Estimates, from a fitted model

ML-estimated highest zone-center phonon frequency [cm-1]:
Cs4Fe2O5: 641
Sr0.16Fe0.84CO3: 1476
MnAg6Ge2SeO11: 848
KLaSi2O6 (C2/c): 1052
Rb3Ta0.4Nb0.6O8: 872
Cs10GdAl3O11: 705
Na0.25Li0.75B5H5: 2570
KSrH4Cl3O2: 2249
Si2CeBr4: 461
CoSi3Pd2: 400
DyFe3Pb2O8: 671
Ba2NiSn3: 192
GaAs0.54P0.46 (F-43m): 363
Gd2MgSnB2O9: 1177
Sr2BO5: 1428
Cs2KMnC6O6: 1927
Cs2BaAs2O7: 886
LuNbS4: 413
Ba0.2Sr1.8MgMoO6: 825
YCu4Si8: 411
Ag3NbS4: 415
IrBr2O: 711
TeAsH9Ag3OF4: 2225
InTaSe4: 256
Ge0.98Pb0.02: 291
SrNTe4: 514
GaAs0.43P0.57: 369
SrTiTe3: 248
Ga2Cl2O9: 1204
SnBrN: 674
LiLuO2: 625
Ta9WO25: 1024